Estimated by a model fitted to DFT

Compound, Symmetry, System, Functional, Remark, Result
beta-Ga2O3, -, B-Sc pair (BGa–ScGa), ML-estimated HSE06 hybrid DFT, shallow levels aren't counted, transition level above valence band (+1/0) 0.65 eV
cubic Sc2O3, Ia-3, C-K pair (CO–KSc), ML-predicted HSE06 hybrid DFT, shallow levels aren't counted, transition level above valence band (-3/-4) 4.59 eV
zinc-blende CdTe, F-43m, F-Na pair (F_Te–Na_i), ML-estimated HSE06 hybrid DFT, shallow levels aren't counted, transition level above valence band (+2/0) 1.06 eV
wurtzite GaN, -, vacancy-Mn pair (Vac_Ga–Mn_i), estimated HSE06 hybrid DFT, shallow levels aren't counted, transition level above valence band (+1/0) 1.18 eV
rhombohedral LaAlO3, R-3c, La-Nb pair (LaAl–NbAl), ML-predicted HSE06 hybrid DFT, shallow levels aren't counted, transition level above valence band (0/-1) 5.29 eV
m-HfO2, -, Mn-Sc pair (MnHf–ScHf), ML-HSE06 hybrid DFT, shallow levels aren't counted, transition level above valence band (-3/-4) 5.33 eV
2H-WS2, -, Te-Ni pair (Te_S–Ni_i), surrogate HSE06 hybrid DFT, shallow levels aren't counted, transition level above valence band (+1/0) 0.63 eV
α-quartz SiO2, -, Sn-vacancy pair (SnSi–VO), ML-HSE06 hybrid DFT, shallow levels aren't counted, transition level above valence band (+2/0) 2.13 eV
3C-SiC, F-43m, Mn-P pair (MnSi–PSi), ML-HSE06 hybrid DFT, shallow levels aren't counted, transition level above valence band (+2/+1) 0.38 eV
wurtzite AlN, P63mc, Sc on Al's site next to Se on N's site, ML-predicted HSE06 hybrid DFT, shallow levels aren't counted, transition level above valence band (0/-1) 5.57 eV
diamond cubic Si, -, Co-Na pair (Co_i–Na_i), ML-predicted HSE06 hybrid DFT, shallow levels aren't counted, transition level above valence band (+1/0) 1.02 eV
hexagonal La2O3, P-3m1, Nb-Sr pair (NbLa–SrLa), estimated HSE06 hybrid DFT, shallow levels aren't counted, transition level above valence band (-1/-2) 5.05 eV
rutile GeO2, P4_2/mnm, Fe-vacancy pair (FeGe–VGe), ML-predicted HSE06 hybrid DFT, shallow levels aren't counted, transition level above valence band (-1/-2) 1.77 eV
2H-MoS2, P63/mmc, Ca on Mo's site next to Ti on Mo's site, ML-HSE06 hybrid DFT, shallow levels aren't counted, transition level above valence band (-1/-2) 0.7 eV
monoclinic ordered Hf0.5Zr0.5O2, Pc, "W-vacancy pair (WHf–VZr), atomically ordered alloy", estimated HSE06 hybrid DFT, shallow levels aren't counted, transition level above valence band (+1/-2) 1.51 eV
rutile TiO2, -, Ni-Ta pair (NiTi–TaTi), estimated HSE06 hybrid DFT, shallow levels aren't counted, transition level above valence band (+1/-1) 0.93 eV
InGaZnO4, P2/m, "In on O's site next to P on Zn's site, an ordered alloy", ML-estimated HSE06 hybrid DFT, shallow levels aren't counted, transition level above valence band (+2/0) 2.53 eV
BN, F-43m, K on B's site next to Zn on B's site, ML-predicted HSE06 hybrid DFT, shallow levels aren't counted, transition level above valence band (+1/0) 0.85 eV
zinc-blende InP, F-43m, I-W pair (IP–WIn), estimated HSE06 hybrid DFT, shallow levels aren't counted, transition level above valence band (+3/+2) 0.55 eV
β-Si3N4, P63/m, Ga on N's site next to interstitial H, estimated HSE06 hybrid DFT, shallow levels aren't counted, transition level above valence band (-1/-2) 5.06 eV
α-Al2O3, R-3c, Mg on Al's site next to interstitial Na, estimated HSE06 hybrid DFT, shallow levels aren't counted, transition level above valence band (+2/+1) 0.01 eV
sinoite (Si2N2O), -, N-S pair (NO–SO), ML-HSE06 hybrid DFT, shallow levels aren't counted, transition level above valence band (0/-1) 2.26 eV
diamond-cubic Ge, -, Bi-O pair (BiGe–OGe), surrogate HSE06 hybrid DFT, shallow levels aren't counted, transition level above valence band (0/-1) 0.5 eV
diamond (C), -, Ni-F pair (Ni_C–F_i), surrogate HSE06 hybrid DFT, shallow levels aren't counted, transition level above valence band (0/-1) 1.9 eV